# Predictions of a model fitted to DFT for known or invented materials

When ZnO(11−20) with a Ru(0001) overlayer is calculated with ML-r²SCAN+rVV10 with HSE06 band edges, the electron Schottky barrier is 0.2 eV.